Learned estimates of DFT results for real and hypothetical materials (not calculations).

film of titanium aluminide (110) (P4/mmm) on cesium chloride (110) (Pm-3m) by ML-r²SCAN+rVV10 with HSE06 band edges (remark: this method failed a lab check) → n-type barrier height 1.80 eV
monoclinic Ta3FeCa3RbO13(001) surface (space group P21) by an ML model of the study of adsorption in HSE06+D4 (starting from r²SCAN's structures) → H adsorption energy (HSE06+D4) -1.73 eV